Learned estimates of DFT results for possibly hypothetical materials

| crystal | functional | remark | result |
|---|---|---|---|
| InGaAs (In fraction 0.5)/ZnTe interface on GaSb(001) | ML-HSE06 + spin-orbit coupling | this method failed a lab check | valence band offset of In<sub>0.5</sub>Ga<sub>0.5</sub>As with respect to ZnTe 0.25 eV |
| ZnS<sub>0.3125</sub>Se<sub>0.5</sub>Te<sub>0.1875</sub>/Al<sub>0.5</sub>Ga<sub>0.5</sub>As<sub>0.5625</sub>P<sub>0.25</sub>Sb<sub>0.1875</sub> interface on GaAs<sub>0.625</sub>Sb<sub>0.375</sub>(110) | ML-HSE06 + spin-orbit coupling | this method failed a lab check | valence band offset of ZnS<sub>0.3125</sub>Se<sub>0.5</sub>Te<sub>0.1875</sub> with respect to Al<sub>0.5</sub>Ga<sub>0.5</sub>As<sub>0.5625</sub>P<sub>0.25</sub>Sb<sub>0.1875</sub> -0.69 eV |
| Hg<sub>0.6875</sub>Zn<sub>0.3125</sub>S<sub>0.375</sub>Te<sub>0.625</sub>/ZnSeTe (Te fraction 0.625) interface on ZnTe(001) | ML-HSE06 + spin-orbit coupling | this method failed a lab check | valence band offset of Hg<sub>0.6875</sub>Zn<sub>0.3125</sub>S<sub>0.375</sub>Te<sub>0.625</sub> with respect to ZnSe<sub>0.375</sub>Te<sub>0.625</sub> 0.18 eV |
| ZnCdSe (Zn fraction 0.1875)/InGaP (In fraction 0.6875) interface on InP(001) | ML-HSE06 + spin-orbit coupling | this method failed a lab check | valence band offset of Zn<sub>0.1875</sub>Cd<sub>0.8125</sub>Se with respect to In<sub>0.6875</sub>Ga<sub>0.3125</sub>P -0.39 eV |
| AlAsSb (Sb fraction 0.8125)/AlGaAs (Al fraction 0.375) interface on GaAs<sub>0.5</sub>Sb<sub>0.5</sub>(001) | ML-HSE06 + spin-orbit coupling | this method failed a lab check | valence band offset of AlAs<sub>0.1875</sub>Sb<sub>0.8125</sub> with respect to Al<sub>0.375</sub>Ga<sub>0.625</sub>As 0.35 eV |
| In<sub>0.1875</sub>Al<sub>0.625</sub>Ga<sub>0.1875</sub>As/Al<sub>0.375</sub>Ga<sub>0.625</sub>As<sub>0.75</sub>P<sub>0.25</sub> interface on GaAs(001) | ML-HSE06 + spin-orbit coupling | this method failed a lab check | valence band offset of In<sub>0.1875</sub>Al<sub>0.625</sub>Ga<sub>0.1875</sub>As with respect to Al<sub>0.375</sub>Ga<sub>0.625</sub>As<sub>0.75</sub>P<sub>0.25</sub> 0.01 eV |
| Zn<sub>0.25</sub>Cd<sub>0.5</sub>Mg<sub>0.25</sub>O<sub>0.5</sub>Se<sub>0.375</sub>Te<sub>0.125</sub>/AlAsSb (Sb fraction 0.625) interface on GaP(001) | ML-HSE06 + spin-orbit coupling | this method failed a lab check | valence band offset of Zn<sub>0.25</sub>Cd<sub>0.5</sub>Mg<sub>0.25</sub>O<sub>0.5</sub>Se<sub>0.375</sub>Te<sub>0.125</sub> with respect to AlAs<sub>0.375</sub>Sb<sub>0.625</sub> -1.04 eV |
| ZnCdSe (Zn fraction 0.125)/Zn<sub>0.5625</sub>Cd<sub>0.25</sub>Mg<sub>0.1875</sub>Te interface on InP(001) | ML-HSE06 + spin-orbit coupling | this method failed a lab check | valence band offset of Zn<sub>0.125</sub>Cd<sub>0.875</sub>Se with respect to Zn<sub>0.5625</sub>Cd<sub>0.25</sub>Mg<sub>0.1875</sub>Te -0.89 eV |